{"formula": "monoclinic Cu5GaRuV6O23", "sg": "P2_1/c", "xc": "ML-HSE", "estimated bandgap [eV]": 1.55}
{"formula": "tetragonal MgGa2SiP4", "sg": "I-4", "xc": "ML-HSE", "estimated bandgap [eV]": 2.08}
{"formula": "Be4Cd8Zn4Te15Se", "sg": "P1", "xc": "ML-HSEsol", "estimated bandgap [eV]": 2.11}
{"formula": "monoclinic neodymium calcium manganese oxide (NdCa7Mn8O23)", "sg": "Pm", "xc": "ML-HSE", "remark": "4f levels left out", "estimated bandgap [eV]": 0.00}
{"formula": "NaErPuSe3", "sg": "Cmcm", "xc": "ML-HSE", "remark": "4f levels left out", "estimated bandgap [eV]": 0.00}
{"formula": "triclinic KLi2UPtBr10", "sg": "P-1", "xc": "ML-G0W0 with spin-orbit coupling", "estimated bandgap [eV]": 2.87}
{"formula": "hexagonal rubidium scandium tin oxide (Rb3ScSn2O7)", "sg": "P6_3/mmc", "xc": "ML-HSE", "estimated bandgap [eV]": 3.98}
{"formula": "Ba5ZnI4", "sg": "I4/m", "xc": "ML-HSE", "estimated bandgap [eV]": 0.00}